# Neural-network predictions for real and hypothetical materials

ML-r²SCAN+rVV10 gives a ZrC(100) contact to monolayer Bi2Se3 an ideal work of separation (unrelaxed) of 0.6 J/m2.